Learned estimates of DFT results for possibly hypothetical materials (not first-principles results).

With ML-r2SCAN+rVV10 shifted to the HSE06 gap, we obtain for C10H18Cu2N4O10 (P-1) a birefringence at 589 nm of 0.27.